This document contains no calculations or measurements, only machine-learned estimates of what each named method would give. Some random noise has been added.

The incremental interstitial binding energy for a single copper interstitial bound to a dopant-vacancy complex of composition Ga3V in Ge (germanium) (remark: all defects neutral), according to ML-estimated HSE06, is 3.2 eV.
Based on ML-estimated HSE06, the binding energy (positive if they attract) (between neutral defects) for interstitial Li next to interstitial Pd in diamond cubic Si (Fd-3m) is estimated at 1.0 eV.
The ML-estimated HSE06 prediction for the interstitial-to-cluster binding energy of interstitial gold added to the Be2V complex in diamond-cubic Ge (#227) (remark: all defects neutral) is 4.3 eV.
Note on the copper interstitial attached to the dopant-decorated vacancy S3V in diamond-cubic germanium (Fd-3m, No. 227): trap binding energy (last interstitial only, all species neutral, positive if trapped) with ML-estimated HSE06 is 2.17 eV.
Next is a Sr-for-Ge substitution paired with a Sn-for-Si substitution in zinc-blende SiGe (F-43m, chemically ordered alloy), where ML-estimated HSE06 puts the E_bind (neutral pair from neutral constituents, > 0 is attractive) at about 0.5 eV.
Our ML-estimated HSE06 estimate of the binding energy (positive if they attract) (between neutral defects) for the Ag-Zr pair (Ag_Ge–Zr_i) in Ge is 1.76 eV.
Going by ML-estimated HSE06, the interstitial binding energy (relative to the existing neutral cluster and a distant neutral interstitial, positive if bound) for interstitial gold held at a complex of one vacancy and two Se on adjoining lattice sites in germanium should be about 3.1 eV.
